These calculated values have been blurred a little, so none is exact.

According to approximate r²SCAN, the upper bound on the migration barrier in the (0 1 0) plane for Hᵢ diffusion in polar orthorhombic HfO₂ (charge state +1) equals 0.67 eV.
Approximate r²SCAN | Naᵢ diffusion in garnet Y₃Al₅O₁₂ (charge state +1) | upper-bound estimate of the three-dimensional migration energy barrier | about 1.0 eV
According to approximate r²SCAN, the upper-bound estimate of the three-dimensional migration energy barrier for Sbᵢ diffusion in zircon-type HfSiO₄ (charge state +3) equals about 2.65 eV.
The approximate r²SCAN value of the upper bound on the migration barrier in the (0 1 0) plane for Cuᵢ diffusion in polar orthorhombic HfO₂ (charge state +1) is about 1.83 eV.
Density functional theory with approximate r²SCAN puts the upper bound on the migration barrier in the (1 0 0) plane for Al migration by the vacancy mechanism in ZrO2 (P21/c, monoclinic, on Zr's site, paired with a vacancy of Zr, charge -5) (remark: The guest and the vacancy have formal charges of one sign, so they may repel, and be kept together only by the definition) at 2.26 eV.
We consider Zrᵢ diffusion in wurtzite AlN (charge state +4) (remark: In r2SCAN a form with the displaced host atom further from the guest, or the host further rearranged, lies up to 0.6 eV below the lowest compact form), for which the approximate r²SCAN upper-bound estimate of the three-dimensional migration energy barrier is 2.41 eV.
If approximate r²SCAN is used for vacancy-mediated vanadium diffusion on the Ti sublattice in C54 TiSi₂, the resulting upper-bound estimate of the three-dimensional migration energy barrier is about 4.66 eV.
System: Fᵢ diffusion in zircon-type HfSiO₄ (charge state +1); functional: approximate r²SCAN; upper-bound estimate of the three-dimensional migration energy barrier: 1.62 eV.
The approximate r²SCAN functional places the upper-bound estimate of the three-dimensional migration energy barrier for P migration by the interstitial mechanism in Si3N4 (P63/m, β-phase, charge -1) at 3.2 eV.
Using approximate r²SCAN, we find that the upper-bound estimate of the three-dimensional migration energy barrier for In migration by the interstitial mechanism in GeO2 (P3121, α-quartz, charge +3) is about 1.70 eV.
For Snᵢ diffusion in θ-Al₂O₃ (charge state +4) (remark: r2SCAN's barrier changed by +0.51 eV from the smaller supercell to the larger, so it may not be converged in the cell's size; In r2SCAN a form with the displaced host atom further from the guest, or the host further rearranged, lies up to 0.4 eV below the lowest compact form; The r2SCAN search in 100 sites also met a path whose top is at only about 1.6 eV), the upper-bound estimate of the three-dimensional migration energy barrier expected from approximate r²SCAN is about 2.8 eV.
[approximate r²SCAN] The upper-bound estimate of the three-dimensional migration energy barrier for Beᵢ diffusion in rhombohedral YOF (charge state +2) is about 1.5 eV.
In the case of Arᵢ diffusion in ordered crystalline InGaZnO₄ (charge state 0), the upper-bound estimate of the three-dimensional migration energy barrier from approximate r²SCAN is about 3.69 eV.
Approximate r²SCAN puts the upper-bound estimate of the three-dimensional migration energy barrier for Oᵢ diffusion in 4H-SiC (charge state 0) at about 2.94 eV.
Our approximate r²SCAN estimate of the upper bound on the migration barrier in the (2 0 1̄) plane for Sᵢ diffusion in θ-Al₂O₃ (charge state 0) is about 2.2 eV.
Entry for Arᵢ diffusion in ordered crystalline InGaZnO₄ (charge state 0): approximate r²SCAN upper bound on the migration barrier in the (0 0 1) plane = 1.8 eV.
